Properties predicted by machine learning for possibly hypothetical materials

Task: estimate the ML-HSE06 + SOC result for the Ga$_{0.375}$In$_{0.625}$As/In$_{0.6875}$Ga$_{0.3125}$As$_{0.5625}$P$_{0.4375}$ heterojunction grown on InP(001) (remark: this method failed a lab check).
Answer: valence-band offset (In$_{0.625}$Ga$_{0.375}$As minus In$_{0.6875}$Ga$_{0.3125}$As$_{0.5625}$P$_{0.4375}$) 0.18 eV

Task: estimate the ML-r²SCAN result for Ta$_3$Co on a HfSiO$_4$ substrate, with 2 interfacial O atoms per nm² (remark: a learned potential made the glass).
Answer: work of adhesion W$_{ad}$ for rigid separation 2.10 J m⁻²

Q: What does ML-r²SCAN give for Ba$_2$LuO$_3$Br (P4/nmm)?
A: The ΔE$_f$ is -3.21 eV per atom.

Q: What does ML-r2SCAN+rVV10 give for a RuO$_2$(110) contact to single-layer Bi$_2$Se$_3$?
A: The work of adhesion W$_{adh}$ for rigid separation is 0.40 J m⁻².

Task: estimate the ML-r2SCAN+rVV10 result for Pt(001) deposited on WB(110) (remark: this method failed a lab check).
Answer: ideal work of separation (W$_{sep}$) 4.44 J m⁻²

Q: What does ML-r²SCAN give for Hf$_2$Nb$_6$Zn$_2$O$_{21}$ (P2$_1$)?
A: The predicted E$_g$ is 3.37 eV.

Q: What does ML-r2SCAN with HSE06 band edges give for a Hf$_2$Si contact to O-terminated diamond(100) (remark: this method failed a lab check)?
A: The barrier height Φ$_{Bn}$ is 2.88 eV.

Q: What does ML-r²SCAN give for amorphous Si86Mg14 oxide (remark: a learned potential made the glass)?
A: The predicted E$_g$ (with band tails) is 4.68 eV.

Task: estimate the ML-r²SCAN result for Er3Na3O9Y2 (P1, #1).
Answer: average electron effective mass 0.51 mₑ

Task: estimate the ML-r²SCAN result for a dilute Ga solute in bcc molybdenum.
Answer: heat of solution with respect to the pure elemental solute -0.22 eV

Task: estimate the ML-r²SCAN result for Y$_2$Cu$_2$O$_3$ (R$\bar{3}$m).
Answer: K$_0$ 125 GPa

Task: estimate the ML-r2SCAN+rVV10 result for the (0001) face of NiCoMnMo$_4$B$_7$N$_7$SeO$_7$I$_3$Cl$_3$ (P$\bar{3}$).
Answer: ionization potential (IP) 5.64 eV

Q: What does ML-r2SCAN+U give for Y$_7$Cu$_{16}$HfO$_{32}$ (P1)?
A: The K$_0$ is 175 GPa.

Task: estimate the ML-r²SCAN result for O and S on each other's sites in Pr$_2$O$_2$(SO$_4$) (C2/c) (charge: 0).
Answer: defect formation energy E$_{form}$ of a closely spaced antisite pair 11.95 eV

Task: estimate the ML-r²SCAN result for CrPd12In3 (P4/mmm).
Answer: unscreened plasma frequency 3.25 eV

Task: estimate the ML-HSE06 result for CsLiZrTe$_3$ (P2$_1$/m).
Answer: predicted E$_g$ 1.01 eV

Q: What does ML-r²SCAN give for V$_4$Ge$_5$As$_3$ (P4mm)?
A: The predicted E$_g$ is 0.00 eV.

Task: estimate the ML-HSE06 + SOC result for CdTe/Zn0.1875Cd0.8125Se0.25Te0.75 on CdTe(001) (remark: this method failed a lab check).
Answer: conduction-band offset (Zn$_{0.1875}$Cd$_{0.8125}$Se$_{0.25}$Te$_{0.75}$ minus CdTe) -0.19 eV

Task: estimate the ML-r²SCAN result for a-Al–Li–B–Si–O (16.7 at.% Al, 14 at.% Li, 12.2 at.% B, 2.3 at.% Si and 54.9 at.% O) (remark: a learned potential made the glass).
Answer: ε$_s$ 6.48

Task: estimate the ML-r2SCAN on a learned potential's paths result for C migration by the interstitial mechanism in Ti2AlC (P63/mmc) (path: the easiest).
Answer: activation energy for migration 1.19 eV

Q: What does ML-r²SCAN give for a neutral O-site vacancy in AuVO$_4$ (C2/c) (oxygen-rich environment)?
A: The energy of formation is 2.43 eV.

Q: What does ML-r2SCAN+rVV10 give for SrCa$_5$As$_4$ (C2/m)?
A: The K$_0$ is 38.9 GPa.

Q: What does ML-HSE06 give for Nb incorporated on the Zr sublattice in Mg$_4$ZrN$_4$ (P$\bar{1}$) (remark: further charges may be stable)?
A: The donor level (1+/0) above E$_v$ is 2.41 eV.

Q: What does ML-r2SCAN+rVV10 give for a-In–Ga–Ti–O (26.8 at.% In, 6.2 at.% Ga, 5.8 at.% Ti and 61.2 at.% O) (remark: a learned potential made the glass)?
A: The elastic modulus is 110 GPa.